monoclinic PdGeO4 (C2/m, monoclinic), Gd dopant on a Pd site
functional: ML-r2SCAN+rVV10 with HSE06 band edges
remark: further charges may be stable; 4f levels left out
E(+/0) - E_VBM: 0.86 eV